Formula  Symmetry  Theory  Conduction-band effective mass [m_0]
Mg2ZnSe3O9  #2  ML-r2SCAN  2.58
MnNiHo2O6 double perovskite  -  ML-r2SCAN+U  2.30
TaLi6CsO6  #166  ML-r2SCAN  2.48
ReBr4  #13  ML-r2SCAN+rVV10  7.4